Surrogate-model predictions

{"compound": "In (101)/TaN (10-10) (P-6m2)", "method": "ML-predicted r2SCAN+rVV10", "ideal work of separation (W_sep) [J/m^2]": 1.08}
{"compound": "P63/mmc Ru(10-10) on P63/mmc Ta4AlC3(0001)", "method": "ML-predicted r2SCAN+rVV10", "ideal work of separation (W_sep) [J/m^2]": 6.08}
{"compound": "Fdd2 Y3Ge5(011) on Cmce Ga(111)", "method": "ML-predicted r2SCAN+rVV10", "ideal work of separation (W_sep) [J/m^2]": 1.51}
{"compound": "tetragonal PbTiO3 (210)/cubic CuI (110)", "method": "ML-predicted r2SCAN+rVV10", "ideal work of separation (W_sep) [J/m^2]": 0.53}
{"compound": "P63/mmc Ru(0001) on P63mc BeO(0001)A", "method": "ML-predicted r2SCAN+rVV10", "remark": "this method failed a lab check: work of separation", "ideal work of separation (W_sep) [J/m^2]": 1.76}
{"compound": "P-3m1 Ag2F(01-11) on P3121 BaZnO2(01-12)", "method": "ML-predicted r2SCAN+rVV10", "remark": "this method failed a lab check: work of separation", "ideal work of separation (W_sep) [J/m^2]": 1.23}
{"compound": "I222 Ag2BaSnS4(001) on P42/nmc HfO2(001)", "method": "ML-predicted r2SCAN+rVV10", "ideal work of separation (W_sep) [J/m^2]": 0.61}
{"compound": "Mo2GaC (10-12)/CaSO4 (100)", "method": "ML-predicted r2SCAN+rVV10", "remark": "this method failed a lab check: work of separation", "ideal work of separation (W_sep) [J/m^2]": 0.65}
{"compound": "Fm-3m TaN(100) on P4/nmm TmOI(001)", "method": "ML-predicted r2SCAN+rVV10", "remark": "this method failed a lab check: work of separation", "ideal work of separation (W_sep) [J/m^2]": 0.65}
{"compound": "Ti2AlC (0001)/Ti2GaN (0001)", "method": "ML-predicted r2SCAN+rVV10", "ideal work of separation (W_sep) [J/m^2]": 5}
{"compound": "MgF2 (100)/SnTe (111)", "method": "ML-predicted r2SCAN+rVV10", "ideal work of separation (W_sep) [J/m^2]": 0.24}
{"compound": "RuAl (100)/ThRh3 (111)", "method": "ML-predicted r2SCAN+rVV10", "ideal work of separation (W_sep) [J/m^2]": 4.4}
{"compound": "Nb3Al2C (110)/TiAl (101)", "method": "ML-predicted r2SCAN+rVV10", "ideal work of separation (W_sep) [J/m^2]": 3.57}
{"compound": "Al3Sc (111) on top of RuO2 (110) (rutile structure)", "method": "ML-predicted r2SCAN+rVV10", "remark": "this method has passed no lab check, and failed one on pairs that react", "separation work [J/m^2]": 4.2}
{"compound": "TiRu (111)/YPt3 (111)", "method": "ML-predicted r2SCAN+rVV10", "ideal work of separation (W_sep) [J/m^2]": 3.76}
{"compound": "AlGaAs2 (001) [zincblende (100)]/cubic PbTiO3 (100)", "method": "ML-predicted r2SCAN+rVV10", "ideal work of separation (W_sep) [J/m^2]": 1.29}
{"compound": "Fm-3m LaTe(100) on Fm-3m MgO(100)", "method": "ML-predicted r2SCAN+rVV10", "remark": "this method failed a lab check: work of separation", "ideal work of separation (W_sep) [J/m^2]": 0.42}
{"compound": "RhF3 (01-12)/SrMg2Sb2 (0001)", "method": "ML-predicted r2SCAN+rVV10", "ideal work of separation (W_sep) [J/m^2]": 2}
{"compound": "I4/mcm Ta5Si3(211) on I41md TaP(103)", "method": "ML-predicted r2SCAN+rVV10", "ideal work of separation (W_sep) [J/m^2]": 3.43}
{"compound": "Lu (10-11)/Hf2S (0001)", "method": "ML-predicted r2SCAN+rVV10", "ideal work of separation (W_sep) [J/m^2]": 3.51}
{"compound": "R-3m CuGaO2(01-12) on I41/a CaWO4(001)", "method": "ML-predicted r2SCAN+rVV10", "ideal work of separation (W_sep) [J/m^2]": 0.65}
{"compound": "P2/c InTaO4(010) on Pbca HfO2(001)", "method": "ML-predicted r2SCAN+rVV10", "ideal work of separation (W_sep) [J/m^2]": 2.64}
{"compound": "tetragonal YSi2 (001)/Fe4N (110)", "method": "ML-predicted r2SCAN+rVV10", "ideal work of separation (W_sep) [J/m^2]": 3.73}
{"compound": "Ca4Sb2O (001)/BaHI (001)", "method": "ML-predicted r2SCAN+rVV10", "ideal work of separation (W_sep) [J/m^2]": 0.44}